# Learned estimates of DFT results for known or invented materials

[ML-r2SCAN] GaP(110) contacted by PdGe: interface energy per unit area = 0.9 J m-2
[ML-r2SCAN] AlP(001) contacted by Ti2N: interface energy per unit area = 1.1 J m-2
[ML-r2SCAN] diamond(111) contacted by CuZn: interface energy per unit area = 3.6 J m-2
[ML-r2SCAN] GaAs(110) contacted by MgGa2: interface energy per unit area = 0.6 J m-2
[ML-r2SCAN] ScP on CdTe(001): interface energy per unit area = 0.5 J m-2
[ML-r2SCAN] Ga2AsP(001) contacted by Be5Au: interface energy per unit area = 0.9 J m-2
[ML-r2SCAN] ZnO(10-10) contacted by PtIn2: interface energy per unit area = 1.2 J m-2
[ML-r2SCAN] Ge(111) contacted by NiAl: interface energy per unit area = 1.1 J m-2